Surrogate-model predictions

When the hexagonal Ti2GaC (0001)/α-W (100) interface is calculated with estimated r²SCAN+rVV10, the work of separation W_sep is 4.7 J/m2.

When Pm-3m TiIr3(100) on P63mc BeO(10-10) is calculated with estimated r²SCAN+rVV10 (remark: this method failed a lab check: work of separation), the work of separation W_sep is 1.6 J/m2.

We ran estimated r²SCAN+rVV10 on the tetragonal CuAl2 (110)/face-centered cubic Pb (111) interface and found that its work of separation W_sep is 1.4 J/m2.

When the Mo (110)/LaGaO3 (120) (orthorhombic perovskite structure) interface is calculated with estimated r²SCAN+rVV10 (remark: this method failed a lab check: a work of adhesion's change between two substrates), the work of separation W_sep is 1.9 J/m2.

We ran estimated r²SCAN+rVV10 on the hcp Er (0001)/α-Ti3SiC2 (0001) interface and found that its work of separation W_sep is 4.1 J/m2.

When the cubic TaC (100)/ε-GaSe (0001) interface is calculated with estimated r²SCAN+rVV10 (remark: this method failed a lab check: work of separation), the work of separation W_sep is 0.6 J/m2.

We ran estimated r²SCAN+rVV10 on the hexagonal WC (10-10)/rhombohedral In6WO12 (11-20) interface (remark: this method failed a lab check: work of separation) and found that its work of separation W_sep is 1.4 J/m2.

We ran estimated r²SCAN+rVV10 on the marcasite-type NiSb2 (010)/tetragonal AgGaS2 (110) interface (remark: this method failed a lab check: work of separation) and found that its work of separation W_sep is 0.7 J/m2.

When the NaCl-type LiH (100)/cubic MgAl2O4 (100) interface is calculated with estimated r²SCAN+rVV10, the work of separation W_sep is 1.2 J/m2.

When P63/mmc VP(10-10) on I4/mmm SrO2(001) is calculated with estimated r²SCAN+rVV10 (remark: this method failed a lab check: work of separation), the work of separation W_sep is 0.7 J/m2.

We ran estimated r²SCAN+rVV10 on Cu(111) on V-ended SrVO3(001) (cubic perovskite structure) (remark: this method has passed no lab check, and failed one on pairs that react) and found that its work of separation W_sep is 1.3 J/m2.

When the cubic SrMg (110)/orthorhombic HfSi (001) interface is calculated with estimated r²SCAN+rVV10, the work of separation W_sep is 1.7 J/m2.

When In(101) on ZrO2(110) (polar orthorhombic hafnia structure) is calculated with estimated r²SCAN+rVV10 (remark: this method failed a lab check: a work of adhesion's change between two substrates), the work of separation W_sep is 0.8 J/m2.

We ran estimated r²SCAN+rVV10 on Im-3m Fe(110) on Fd-3m ZrMo2(100) and found that its work of separation W_sep is 4.2 J/m2.

We ran estimated r²SCAN+rVV10 on the hexagonal LiO (0001)/corundum-type Mg4Nb2O9 (0001) interface and found that its work of separation W_sep is 1.8 J/m2.

We ran estimated r²SCAN+rVV10 on the Sr (001)/Ti-terminated Ti2AlN (0001) (211 MAX structure) interface (remark: this method has passed no lab check, and failed one on pairs that react) and found that its work of separation W_sep is 1.8 J/m2.